Wherever a method is named below, the value is a machine-learned estimate of what it would give, not a calculation or measurement. Some random noise has been added.

Going by ML-estimated HSE06, the trapping energy (energy released when the neutral cluster binds one more neutral interstitial) for a vacancy with two S on neighbouring lattice sites in germanium with one Co atom in an interstitial position attached should be 3.0 eV.
ML-estimated HSE06 attachment energy (one extra neutral interstitial joining a neutral cluster, positive if bound) for an interstitial Ag atom bound to a vacancy decorated with two Si on adjacent substitutional sites in germanium: 3.9 eV.
The ML-estimated HSE06 functional places the neutral binding energy (referenced to the two isolated neutral defects, positive if pairing is favoured) for a single Te atom replacing P adjacent to a vacancy on the In sublattice in zinc-blende InP at 1.9 eV.
With the ML-estimated r2SCAN functional, the segregation energy (negative when the best interface site is more stable than a site inside the semiconductor) for interstitial Al placed at the TaAl3-on-Ge(110) interface (remark: an idealized interface) works out to about -1.5 eV.
For the capture energy (drop in energy on adding one neutral interstitial to the neutral cluster) for an interstitial W atom added to a vacancy with four In on neighbouring lattice sites in silicon, the ML-estimated HSE06 value is about 1.2 eV.
Our ML-estimated HSE06 estimate of the incremental binding energy (separate cluster and interstitial minus the combined complex, all neutral) for a single H interstitial held at the Bi4V cluster in silicon is 0.7 eV.
System: Cu(001) on N-ended tungsten carbide-type TaN(0001) with Si at a coverage of 0.19 ML between them (remark: not checked against measurements); functional: ML-estimated r2SCAN; work of adhesion (energy per area to part the interface into relaxed surfaces, leaving the impurity where the energy is lower): about 1.7 J/m².
The ML-estimated HSE06 number for the binding energy (neutral pair relative to its separate neutral parts, positive if bound) of SiGe containing Se substituting for Ge and an extra vanadium atom between lattice sites as nearest neighbours is 1.2 eV.
For the work of separation of the Sb(0001)/ζ-Fe2N-type W2C(111) interface with Ti at a coverage of 1/2 ML (remark: this method has passed no lab check, and failed one on pairs that react), ML-estimated r2SCAN+rVV10 yields 2.4 J/m².
Note on the Ge-on-Al substitution paired with one Cr atom in an interstitial position at nearest-neighbour distance in Al2O3 (R-3c): neutral-pair binding energy with ML-estimated HSE06 is about 0.8 eV.
Question: For a single W interstitial paired with the Ca_Ge substitutional defect at nearest-neighbour distance in Ge, what is the defect binding energy (pair and separate parts all uncharged, positive means bound) in ML-estimated HSE06? Answer: 2.5 eV.
ML-estimated r2SCAN | a film of Cu(111) on TiSi-ended Mn5Si3-type Ti5Si3(0001) with an amount of C equivalent to 0.67 ML at the interface (remark: not checked against measurements) | film-substrate work of separation (including relaxation, with the impurity remaining on the surface where it is more stable) | about 2.14 J/m²
The ML-estimated HSE06 data give the binding energy (drop in energy from two distant neutral defects to one neutral pair) for substitutional Y immediately neighbouring Mn occupying one C site in diamond as 3.3 eV.
